Within ML-r²SCAN, HgRbFrF6 (P312, No. 149) is found to have a hole mass of 27.0 m_e.

CaCo3C4O12 (P1, No. 1) was studied in ML-r2SCAN+U, where its hole mass equals 9.5 m_e.

Within ML-r2SCAN+U+rVV10, CoGeTeO6 (Cmm2, No. 35) is found to have a hole mass of 8.6 m_e.

Within ML-r²SCAN, In2SrCl6 (C2/c, No. 15) is found to have a hole mass of 4.2 m_e.

Within ML-r²SCAN, InZn2CuSe4 (I-42m, No. 121) is found to have a hole mass of 0.81 m_e.

Within ML-r²SCAN, WCdCa5O6F6 (P1, No. 1) is found to have a hole mass of 6.4 m_e.

Zn2PbSrO2S2 (P3m1, No. 156) was studied in ML-r²SCAN, where its hole mass equals 1.13 m_e.

ScY2K3Se6 (C2/m, No. 12) was studied in ML-r2SCAN+rVV10, where its hole mass equals 0.68 m_e.

Within ML-r²SCAN, Ga3YS6 (R3, No. 146) is found to have a hole mass of 1.15 m_e.

Within ML-r²SCAN, PdGeO4 (P1, No. 1) is found to have a hole mass of 4.1 m_e.

Within ML-r2SCAN+rVV10, calcium pyroniobate (Ca2Nb2O7) (Pna21, No. 33) is found to have a hole mass of 6.2 m_e.

P8H5NO2 (P-1, No. 2) was studied in ML-r2SCAN+rVV10, where its hole mass equals 2.48 m_e.

HgCs4P2O8 (P-6, No. 174) was studied in ML-r2SCAN+rVV10, where its hole mass equals 5.9 m_e.

Within ML-r²SCAN, Cs2LiNpO6 (P-4m2) is found to have a hole mass of 5.1 m_e.

Gd3Ti2Fe3WO15 (P-1) was studied in ML-r2SCAN+U, where its hole mass equals 18.3 m_e.

C8H9F2N3Te4 (P21, No. 4) was studied in ML-r2SCAN+rVV10, where its hole mass equals 1.68 m_e.